ML estimates (not simulated directly)

Calculations on AgAlGe2O6(130) [C2/c] (from the bulk band edges) with ML-r2SCAN meta-GGA yield an ionization potential of 7.03 eV.
With ML-HSE06 hybrid DFT, we obtain for RbGdTe2(0001) [R-3m] (from the bulk band edges) an ionization potential of 1.90 eV.
Calculations on Sr5V2O12(100) [C2] (from the bulk band edges) with ML-HSE06 hybrid DFT yield an ionization potential of 5.18 eV.
With ML-r2SCAN+rVV10, we obtain for the (010) surface of BaY2Te2S2 [Cccm] (from the bulk band edges) an ionization potential of 3.55 eV.
Calculations on BaSbSe2F(110) [Pmn2_1] (from the bulk band edges) with ML-r2SCAN+rVV10 yield an ionization potential of 4.73 eV.
Calculations on MgSb2(101) [P4_32_12] (from the bulk band edges) with ML-r2SCAN meta-GGA yield an ionization potential of 4.97 eV.
Calculations on the (100) surface of Ba3In2P4 [C2/c] (from the bulk band edges) with ML-HSE06 hybrid DFT yield an ionization potential of 3.28 eV.
With ML-r2SCAN meta-GGA, we obtain for RbUNO6(100) [P2_1/c] (from the bulk band edges) an ionization potential of 6.42 eV.
Calculations on the (112) surface of Ag4ZrS4 [I-42m] (from the bulk band edges) with ML-HSE06 hybrid DFT yield an ionization potential of 6.33 eV.
Calculations on the (131) surface of GeZn5O6 [C2/m] (from the bulk band edges) with ML-r2SCAN meta-GGA yield an ionization potential of 4.65 eV.
Calculations on the (10-1) surface of C6H14N4 [P21/c] (from the bulk band edges) with ML-HSE06 hybrid DFT yield an ionization potential of 5.53 eV.
Calculations on Bi2ScO4I(113) [P4/mmm] (from the bulk band edges) with ML-HSE06 hybrid DFT yield an ionization potential of 6.09 eV.
Calculations on Sr7CaAg4Mo4O24(010) [P2_1/c] (from the bulk band edges) with ML-r2SCAN meta-GGA yield an ionization potential of 5.61 eV.
With ML-HSE06 hybrid DFT, we obtain for Mn2Co(CN)6(11-22) [P-31m] (from the bulk band edges) an ionization potential of 7.10 eV.
With ML-HSE06 hybrid DFT, we obtain for strontium metavanadate(201) [C222] (from the bulk band edges) an ionization potential of 8.81 eV.
Calculations on Zn2GeTeSeS(010) [Imm2] (from the bulk band edges) with ML-HSE06 hybrid DFT yield an ionization potential of 5.29 eV.
Calculations on the (010) surface of NaScO2 [Pna21] (from the bulk band edges) with ML-HSE06 hybrid DFT yield an ionization potential of 6.08 eV.
With ML-r2SCAN+rVV10, we obtain for Cd2TeS(100) [P-4m2] (from the bulk band edges) an ionization potential of 5.68 eV.
With ML-r2SCAN+U+rVV10, we obtain for KNa2CeI6(10-10) [R3] (from the bulk band edges) an ionization potential of 5.67 eV.
Calculations on Na2CuPd2O6(111) [C2/m] (from the bulk band edges) with ML-HSE06 hybrid DFT yield an ionization potential of 6.13 eV.
With ML-r2SCAN+rVV10, we obtain for Fr14Cs2P7NCl56(121) [P1] (from the bulk band edges) an ionization potential of 6.27 eV.
Calculations on BaP2N4(10-10) [P6_322] (from the bulk band edges) with ML-HSE06 hybrid DFT yield an ionization potential of 5.00 eV.
With ML-r2SCAN+rVV10, we obtain for Sr2CaP2(10-11) [P-3m1] (from the bulk band edges) an ionization potential of 2.82 eV.
With ML-r2SCAN meta-GGA, we obtain for Sr3O2S(10-12) [P-3m1] (from the bulk band edges) an ionization potential of 4.07 eV.